Estimates, from a fitted model

# ML-estimated band gap [electron volts]; ML-estimated volume per atom [Å³]; ML-estimated melting point T_m [K]; ML-estimated Debye characteristic temperature [K]
BeCu₂O₃ 1.4 9.44 1500 448
Al₀.₁In₀.₅₁₄₁Ga₀.₃₇AsRu₀.₀₁₅₉ 0.9 25.2 1189 277
Sr2S2SeN2 1.9 22.0 997 262
Ga₃Ge₀.₀₃Si₀.₉₇Ag₃Se₈ 2.2 24.0 1065 202
LaBiS₀.₉₅SeN₀.₀₅O 0.52 23.3 1395 215
AlCuP2O6 3.7 11.22 1184 532
KGa₀.₉Al₀.₁P₄O₁₂ 6.9 13.59 1081 431
Ca4EuCu3O12 1.1 12.19 1473 448